Surrogate-model predictions

Compound & Space group & System & Functional & Result \\
\hline
monoclinic Ga$_{2}$O$_{3}$ & - & cadmium–silicon defect pair (Cd$_{\mathrm{Ga}}$–Si$_{\mathrm{Ga}}$) & ML-HSE06 & E$_{b}$ (isolated defects minus complex) for (Cd$_{\mathrm{Ga}}$–Si$_{\mathrm{Ga}}$)$^{×}$ formed from Cd$_{\mathrm{Ga}}$′ + Si$_{\mathrm{Ga}}^{•}$ 0.57 eV \\
zinc-blende GaP & - & nitrogen–selenium defect pair (N$_{\mathrm{P}}$–Se$_{\mathrm{P}}$) & estimated HSE06 & E$_{b}$ (isolated defects minus complex) for neutral defects 0.04 eV \\
MgO & Fm$\bar{3}$m, #225 & beryllium–carbon defect pair (Be$_{\mathrm{i}}$–C$_{\mathrm{i}}$) & ML-predicted HSE06 & E$_{b}$ (isolated defects minus complex) for n-type limit, E$_{F}$ = E$_{c}$ 1.66 eV \\
anatase TiO$_{2}$ & - & chromium–chromium defect pair (Cr$_{\mathrm{i}}$–Cr$_{\mathrm{i}}$) & surrogate HSE06 & E$_{b}$ (isolated defects minus complex) for (Cr$_{\mathrm{i}}$–Cr$_{\mathrm{i}}$)$^{•}$ formed from Cr$_{\mathrm{i}}^{×}$ + Cr$_{\mathrm{i}}^{•}$ 0.81 eV \\
cubic Y$_{2}$O$_{3}$ & Ia$\bar{3}$, #206 & barium–hafnium defect pair (Ba$_{\mathrm{Y}}$–Hf$_{\mathrm{Y}}$) & estimated HSE06 & E$_{b}$ (isolated defects minus complex) for neutral defects 4.83 eV \\
wurtzite AlN & P63mc & In on Al's site next to Zn on Al's site & estimated HSE06 & E$_{b}$ (isolated defects minus complex) for E$_{F}$ = E$_{v}$ + E$_{g}$/2 -0.02 eV \\
bixbyite In$_{2}$O$_{3}$ & - & nitrogen–niobium defect pair (N$_{\mathrm{O}}$–Nb$_{\mathrm{In}}$) & ML-predicted HSE06 & E$_{b}$ (isolated defects minus complex) for neutral defects 2.02 eV \\
diamond-cubic Ge & Fd-3m & K on Ge's site next to interstitial H & ML-predicted HSE06 & E$_{b}$ (isolated defects minus complex) for (K$_{\mathrm{Ge}}$–H$_{\mathrm{i}}$)′ formed from K$_{\mathrm{Ge}}$′′ + H$_{\mathrm{i}}^{•}$ 1.46 eV \\
beta-Si$_{3}$N$_{4}$ & - & hafnium–zirconium defect pair (Hf$_{\mathrm{Si}}$–Zr$_{\mathrm{Si}}$) & ML-predicted HSE06 & E$_{b}$ (isolated defects minus complex) for E$_{F}$ = E$_{v}$ + E$_{g}$/2 0.03 eV \\
alpha-Al$_{2}$O$_{3}$ & - & scandium–silicon defect pair (Sc$_{\mathrm{Al}}$–Si$_{\mathrm{Al}}$) & surrogate HSE06 & E$_{b}$ (isolated defects minus complex) for (Sc$_{\mathrm{Al}}$–Si$_{\mathrm{Al}}$)′ formed from Sc$_{\mathrm{Al}}^{×}$ + Si$_{\mathrm{Al}}$′ 1.05 eV \\
wurtzite ZnO & - & scandium–oxygen defect pair (Sc$_{\mathrm{Zn}}$–O$_{\mathrm{i}}$) & estimated HSE06 & E$_{b}$ (isolated defects minus complex) for neutral defects 0.33 eV \\
4H-SiC & - & boron–tellurium defect pair (B$_{\mathrm{C}}$–Te$_{\mathrm{C}}$) & surrogate HSE06 & E$_{b}$ (isolated defects minus complex) for (B$_{\mathrm{C}}$–Te$_{\mathrm{C}}$)$^{•}$ formed from B$_{\mathrm{C}}$′ + Te$_{\mathrm{C}}^{••}$ 1.1 eV \\
cubic GaSb & - & indium–hydrogen defect pair (In$_{\mathrm{Ga}}$–H$_{\mathrm{i}}$) & ML-predicted HSE06 & E$_{b}$ (isolated defects minus complex) for (In$_{\mathrm{Ga}}$–H$_{\mathrm{i}}$)′ formed from In$_{\mathrm{Ga}}^{×}$ + H$_{\mathrm{i}}$′ 0.05 eV \\
HfZrO4 & Pc & Ge on Zr's site next to interstitial O, an ordered alloy & estimated HSE06 & E$_{b}$ (isolated defects minus complex) for Fermi level at the host's own trapped hole's level 0.34 eV \\
zinc-blende Si$_{0.5}$Ge$_{0.5}$ & - & nitrogen–oxygen defect pair (N$_{\mathrm{Ge}}$–O$_{\mathrm{Ge}}$), an ordered alloy & surrogate HSE06 & E$_{b}$ (isolated defects minus complex) for (N$_{\mathrm{Ge}}$–O$_{\mathrm{Ge}}$)$^{×}$ formed from N$_{\mathrm{Ge}}^{×}$ + O$_{\mathrm{Ge}}^{×}$ 1.09 eV \\
diamond cubic Si & Fd$\bar{3}$m, #227 & vacancy–carbon defect pair (Vac$_{\mathrm{Si}}$–C$_{\mathrm{i}}$) & surrogate HSE06 & E$_{b}$ (isolated defects minus complex) for (Vac$_{\mathrm{Si}}$–C$_{\mathrm{i}}$)$^{×}$ formed from Vac$_{\mathrm{Si}}^{×}$ + C$_{\mathrm{i}}^{×}$ 3.23 eV \\
ferroelectric orthorhombic HfO$_{2}$ & - & tungsten–carbon defect pair (W$_{\mathrm{Hf}}$–C$_{\mathrm{i}}$) & estimated HSE06 & E$_{b}$ (isolated defects minus complex) for neutral defects 1.53 eV \\
C & Fd-3m & Sn on C's site next to vanadium (V, which isn't a vacancy) on C's site & surrogate HSE06 & E$_{b}$ (isolated defects minus complex) for (Sn$_{\mathrm{C}}$–vanadium$_{\mathrm{C}}$)′ formed from Sn$_{\mathrm{C}}^{×}$ + vanadium$_{\mathrm{C}}$′ 0.11 eV \\
c-BN & - & strontium–beryllium defect pair (Sr$_{\mathrm{B}}$–Be$_{\mathrm{i}}$) & ML-predicted HSE06 & E$_{b}$ (isolated defects minus complex) for neutral defects 4.58 eV \\
alpha-quartz SiO$_{2}$ & P3$_{2}$21, #154 & carbon–antimony defect pair (C$_{\mathrm{O}}$–Sb$_{\mathrm{Si}}$) & estimated HSE06 & E$_{b}$ (isolated defects minus complex) for (C$_{\mathrm{O}}$–Sb$_{\mathrm{Si}}$)$^{•••}$ formed from C$_{\mathrm{O}}^{••}$ + Sb$_{\mathrm{Si}}^{•}$ -0.22 eV \\
2H-MoS$_{2}$ & P6$_{3}$/mmc, #194 & carbon–magnesium defect pair (C$_{\mathrm{S}}$–Mg$_{\mathrm{Mo}}$) & ML-estimated HSE06 & E$_{b}$ (isolated defects minus complex) for n-type limit, E$_{F}$ = E$_{c}$ -0.58 eV \\
wurtzite GaN & P63mc & Cl on N's site next to Fe on Ga's site & surrogate HSE06 & E$_{b}$ (isolated defects minus complex) for (Cl$_{\mathrm{N}}$–Fe$_{\mathrm{Ga}}$)$^{•}$ formed from Cl$_{\mathrm{N}}^{••}$ + Fe$_{\mathrm{Ga}}$′ 1.66 eV \\
rutile GeO2 & P42/mnm & As on O's site next to Zn on Ge's site & ML-HSE06 & E$_{b}$ (isolated defects minus complex) for neutral defects 3.1 eV \\
ZnTe & F$\bar{4}$3m, #216 & carbon–indium defect pair (C$_{\mathrm{Te}}$–In$_{\mathrm{Zn}}$) & estimated HSE06 & E$_{b}$ (isolated defects minus complex) for p-type limit, E$_{F}$ = E$_{v}$ 0.36 eV \\
zinc-blende GaAs & F$\bar{4}$3m, #216 & beryllium–lithium defect pair (Be$_{\mathrm{Ga}}$–Li$_{\mathrm{Ga}}$) & ML-estimated HSE06 & E$_{b}$ (isolated defects minus complex) for (Be$_{\mathrm{Ga}}$–Li$_{\mathrm{Ga}}$)′ formed from Be$_{\mathrm{Ga}}$′ + Li$_{\mathrm{Ga}}^{×}$ 0.08 eV \\
tetragonal rutile SnO$_{2}$ & - & niobium–tantalum defect pair (Nb$_{\mathrm{Sn}}$–Ta$_{\mathrm{Sn}}$) & surrogate HSE06 & E$_{b}$ (isolated defects minus complex) for neutral defects -0.22 eV \\
baddeleyite (ZrO$_{2}$) & - & vacancy–fluorine defect pair (Vac$_{\mathrm{Zr}}$–F$_{\mathrm{i}}$) & estimated HSE06 & E$_{b}$ (isolated defects minus complex) for neutral defects 0.59 eV \\
zinc-blende CdTe & F$\bar{4}$3m, #216 & arsenic–bromine defect pair (As$_{\mathrm{Cd}}$–Br$_{\mathrm{Te}}$) & ML-predicted HSE06 & E$_{b}$ (isolated defects minus complex) for (As$_{\mathrm{Cd}}$–Br$_{\mathrm{Te}}$)$^{×}$ formed from As$_{\mathrm{Cd}}$′ + Br$_{\mathrm{Te}}^{•}$ 0.84 eV \\
cubic BAs & - & phosphorus–carbon defect pair (P$_{\mathrm{B}}$–C$_{\mathrm{i}}$) & estimated HSE06 & E$_{b}$ (isolated defects minus complex) for neutral defects 1.05 eV \\